## Pbam Bi2Al4O9(001) on R-3c Ga2O3(01-12)
ML-r²SCAN+rVV10 with HSE06 band edges results
valence band offset ΔE_v (positive if lower in Ga2O3): 1.1 eV

## CuCl(110) on a Bi2Se3(0001) substrate
ML-r²SCAN+rVV10 with HSE06 band edges results
valence band offset ΔE_v (positive if lower in Bi2Se3): 0.2 eV

## MgSc2S4(100) on a tetragonal PbTiO3(100) substrate
ML-r²SCAN+rVV10 with HSE06 band edges results
valence band offset ΔE_v (positive if lower in PbTiO3): 0.4 eV

## MgSb2O6(100) on an AlGaAs2(001) [zincblende (100)] substrate, fit 3
ML-r²SCAN+rVV10 with HSE06 band edges results
valence band offset ΔE_v (positive if lower in AlGaAs2): -3.2 eV

## TlSbTe2(10-14) on an Er2O2Se(0001) substrate
ML-r²SCAN+rVV10 with HSE06 band edges results
remark: 4f levels left out
valence band offset ΔE_v (positive if lower in Er2O2Se): 0.6 eV

## SrS(100) on a PrBr3(10-10) substrate
ML-r²SCAN+rVV10 with HSE06 band edges results
remark: 4f levels left out
valence band offset ΔE_v (positive if lower in PrBr3): 2.4 eV

## P4/nmm PrOI(001) on Cmce LaOS(201)
ML-r²SCAN+rVV10 with HSE06 band edges results
remark: 4f levels left out
valence band offset ΔE_v (positive if lower in LaOS): -2.3 eV

## Bi2O2Se(112) on a Bi2MoO6(120) substrate
ML-r²SCAN+rVV10 with HSE06 band edges results
valence band offset ΔE_v (positive if lower in Bi2MoO6): 1.6 eV

## SrAu2O4(112) on an InSb(110) substrate
ML-r²SCAN+rVV10 with HSE06 band edges results
valence band offset ΔE_v (positive if lower in InSb): -1.7 eV

## GdNbO4(110) on a hexagonal GaN(10-10) substrate
ML-r²SCAN+rVV10 with HSE06 band edges results
remark: 4f levels left out
valence band offset ΔE_v (positive if lower in GaN): -1.3 eV

## ZnTiO3(0001) on a WS2(0001) substrate
ML-r²SCAN+rVV10 with HSE06 band edges results
valence band offset ΔE_v (positive if lower in WS2): -1.2 eV

## Si3Ge(112) [diamond structure (110)] on a BAs(110) substrate
ML-r²SCAN+rVV10 with HSE06 band edges results
valence band offset ΔE_v (positive if lower in BAs): 0.0 eV